Learned estimates of DFT results for known or invented materials (not calculations)

Q: What does ML-DFT (PBEsol) give for Bi3 Ca4 Hg3 Sc10 Sn4 in #139?
A: The predicted band gap is 0.00 eV.

Task: estimate the ML-G0W0 with spin-orbit coupling result for the magnesium gallium palladium selenide Mg3Ga14Pd7Se32 in #12.
Answer: predicted band gap 1.18 eV